Estimated by a model fitted to DFT

ML-predicted HSE06 run on zircon-type HfSiO4, Zn on the Si site beside Y in place of one Hf atom (remark: shallow levels aren't counted) finished: transition level for 0/-1 relative to the VBM = 0.85 eV
ML-estimated HSE06 run on β-Si3N4 [P63/m], Si vacancy and an extra Cr atom between lattice sites side by side (remark: shallow levels aren't counted) finished: ε(+1/0) referenced to the valence band edge = 0.88 eV
ML-predicted HSE06 run on β-Ga2O3 [C2/m], complex of Cl at an O site and a Mn_Ga substitution (remark: shallow levels aren't counted) finished: +2/+1 level, VBM-referenced = 1.09 eV
ML-HSE06 run on 4H-SiC, complex of Al replacing a C atom and Au in place of one Si atom (remark: shallow levels aren't counted) finished: ε(-1/-2) referenced to the valence band edge = 2.05 eV
surrogate HSE06 run on alpha-Al2O3, chlorine at an oxygen site paired with interstitial oxygen (remark: shallow levels aren't counted) finished: +3/+2 charge-state transition energy above the VBM = 0.15 eV
ML-HSE06 run on bixbyite In2O3 [Ia-3], one F atom in place of a host O atom with one Se atom in place of a host O atom as its nearest neighbour (remark: shallow levels aren't counted) finished: location of ε(+5/+3) above the valence band edge = 0.41 eV
ML-predicted HSE06 run on MgO [Fm-3m], Cl_O-N_O complex (remark: shallow levels aren't counted) finished: +1/0 thermodynamic level (from VBM) = 2.13 eV
ML-predicted HSE06 run on HfZrO4 [Pc], nearest-neighbour pair of In at a site normally held by Zr and the Ti_Hf substitutional defect, an ordered alloy (remark: shallow levels aren't counted) finished: position of the 0/-1 level above the VBM = 0.74 eV
estimated HSE06 run on monoclinic ZrO2 [P21/c], nearest-neighbor pair of a vacancy on the Zr site and B in place of one Zr atom (remark: shallow levels aren't counted) finished: transition level above valence band (-1/-3) = 2.02 eV
ML-predicted HSE06 run on tetragonal SrTiO3, single O vacancy and interstitial N on neighbouring sites (remark: shallow levels aren't counted) finished: transition level above valence band (+4/+3) = 1.24 eV
estimated HSE06 run on monoclinic HfO2 [P21/c], single Sn atom replacing Hf and Na occupying one Hf site side by side (remark: shallow levels aren't counted) finished: +1/0 charge-state transition energy above the VBM = 0.59 eV
surrogate HSE06 run on ZnTe [F-43m], Cl on the Te site next to an extra, interstitial Ni atom (remark: shallow levels aren't counted) finished: +2/+1 ionization level above the VBM = 0.09 eV
ML-predicted HSE06 run on tungstenite (WS2) [P63/mmc], Cl atom at an interstitial site paired with an extra, interstitial K atom (remark: shallow levels aren't counted) finished: +2/+1 charge-state transition energy above the VBM = 0.49 eV
ML-estimated HSE06 run on wurtzite GaN, complex of La substituting for Ga and Li in place of one Ga atom (remark: shallow levels aren't counted) finished: transition level for -1/-2 relative to the VBM = 1.52 eV
estimated HSE06 run on sinoite (Si2N2O), N vacancy beside a Si_N substitution (remark: shallow levels aren't counted) finished: 0/-1 level, VBM-referenced = 3.66 eV
ML-predicted HSE06 run on zircon (ZrSiO4), nearest-neighbor pair of Ta on the Si site and Ga substituting for Zr (remark: shallow levels aren't counted) finished: transition level above valence band (-1/-2) = 5.64 eV
ML-HSE06 run on diamond, O in place of one C atom next to substitutional Ti on the C sublattice (remark: shallow levels aren't counted) finished: ε(0/-1) referenced to the valence band edge = 3.41 eV
ML-predicted HSE06 run on rhombohedral perovskite LaAlO3, Ga_O-Cr_i complex (remark: shallow levels aren't counted) finished: position of the 0/-1 level above the VBM = 4.11 eV
surrogate HSE06 run on tetragonal SnO, Cr atom at an interstitial site beside a Fe atom occupying a Sn site (remark: shallow levels aren't counted) finished: thermodynamic +2/+1 level above the valence band = 0.48 eV
ML-HSE06 run on ZB GaAs, Na_Ga substitution beside copper in place of one gallium atom (remark: shallow levels aren't counted) finished: -3/-4 ionization level above the VBM = 1.28 eV
ML-estimated HSE06 run on wurtzite AlN [P63mc], vacancy left by a missing N atom in the first coordination shell of substitutional Al on the N site (remark: shallow levels aren't counted) finished: ε(-1/-2) referenced to the valence band edge = 4.86 eV
estimated HSE06 run on Cu2O [Pn-3m], Cl_O-F_i pair (remark: shallow levels aren't counted) finished: transition level above valence band (0/-2) = 1.82 eV
estimated HSE06 run on hexagonal BN, Si on B's site next to interstitial Cr (remark: shallow levels aren't counted) finished: ε(+2/+1) − E_V = 1.22 eV
ML-HSE06 run on crystalline InGaZnO4, with Ga and Zn ordered in rows, interstitial Fe atom next to Mn on the In sublattice (remark: shallow levels aren't counted) finished: transition level above valence band (+2/+1) = 1.79 eV